Surrogate-model predictions

compound & symmetry & system & functional & binding energy of the complex for (Y_Hf–vanadiumᵢ)× formed from Y_Hf′ + vanadiumᵢ• (> 0 is attractive) [eV] \\
\hline
o-hafnium oxide & Pca2₁ & defect pair of Y at the Hf position and an interstitial vanadium atom & estimated HSE & 0.4 \\